# ML estimates (not first-principles results)

VIr3/O-terminated diamond(001) interface
functional: ML-r²SCAN with HSE06 band edges
remark: this method failed a lab check
electron barrier: 3.3 eV

LaSbO3 [P21/m]
functional: ML-HSE
estimated band gap: 2.6 eV

Co8PdTe8 [Fm-3m], neutral tellurium-site vacancy, tellurium chemical potential at its upper limit
functional: ML-r²SCAN
defect formation energy: 2.6 eV

Cu2HgScTe2S2 [P1]
functional: ML-r²SCAN+rVV10
shear modulus: 14 GPa